Estimated by a model fitted to DFT

the Ni3Si(111)/FeNi3(110) interface was studied in estimated r2SCAN+rVV10, where its interface separation energy equals 4.03 J m⁻².